Surrogate-model predictions

At the ML-r2SCAN level, the interstitial Si atom in the -2 charge state in ZrO2 (space group P21/c) (monoclinic) shows a long-range migration barrier of 1.97 eV.